crystal & symmetry & method & ω$_{p}$,max [eV] \\
\hline
ScHf3Rh4 & Pmmm & ML-r²SCAN & 6.3 \\
MgHo$_{2}$Ge$_{2}$ & P4/mbm & ML-r²SCAN & 3.3 \\
Sm$_{3}$CuP$_{3}$Au$_{2}$ & P1 & ML-r²SCAN & 2.7 \\
Pt$_{3}$Ni$_{2}$Ta$_{4}$ & I4/mmm & ML-r²SCAN & 5.2 \\
CeIrAl₄P₂ & P4/mmm & ML-r²SCAN & 2.4 \\
CuCa$_{2}$SrBa & Pm & ML-r²SCAN & 2.3 \\
ZnIr$_{2}$Fe & P4/mmm & ML-r²SCAN & 5.3 \\
Ca$_{4}$Sb$_{2}$N & I4/mmm & ML-r2SCAN+rVV10 & 2.7 \\
Au$_{15}$Ag$_{2}$Sr$_{2}$ & R$\bar{3}$m & ML-r²SCAN & 5.3 \\
Gd10Zn18Fe3Ir4S3 & Pmmn & ML-r²SCAN & 2.8 \\
NiY$_{3}$O & Cmcm & ML-r²SCAN & 3.0 \\
NbZr$_{4}$C$_{3}$N$_{2}$ & R$\bar{3}$m & ML-r²SCAN & 5.7 \\